Surrogate-model predictions

{"formula": "baddeleyite-type HfO₂", "case": "Nᵢ-Niᵢ associate", "xc": "ML-HSE06", "binding energy (positive if they attract) (N_i(+1) + Ni_i(+1) → N_i–Ni_i(+2)) [eV]": 0.4}
{"formula": "3C-SiC", "sg": "F-43m", "case": "B on C's site next to Ge on Si's site", "xc": "ML-estimated HSE06", "remark": "shallow levels aren't counted", "transition level above valence band (+1/0) [eV]": 0.16}
{"formula": "baddeleyite (ZrO₂)", "case": "Mn_Zr-Si_Zr associate", "xc": "ML-predicted HSE06", "binding energy (positive if they attract) (Mn_Zr(+2) + Si_Zr(+1) → Mn_Zr–Si_Zr(+3)) [eV]": 0.24}
{"formula": "θ-Al₂O₃", "sg": "#12", "case": "Y_Al-Liᵢ associate", "xc": "ML-estimated HSE06", "remark": "shallow levels aren't counted", "transition level above valence band (+1/-1) [eV]": 6.03}